ML-r2SCAN meta-GGA gives Na₃BO₃ (R3̄c, #167) a bulk elastic modulus of 57 GPa.
ML-HSE06 + SOC predicts that the junction between Si₁₋ₓGeₓ (x = 0.75) and HgₓZn₁₋ₓSe (x = 0.3125) on a (110) Ge substrate (remark: this method failed a lab check) has an Ev(first layer) - Ev(second layer) of 0.8 eV.
ML-r²SCAN with HSE06's shift gives glassy 89.5HfO₂·6.1Al₂O₃·4.4La₂O₃ (remark: a learned potential made the glass; this method failed a lab check) a predicted band gap energy by the Tauc method of 5.6 eV.
ML-r2SCAN meta-GGA gives the (10-10) surface of Ce5AlIn3 (P63/mcm) an E_surf of 0.9 J/m².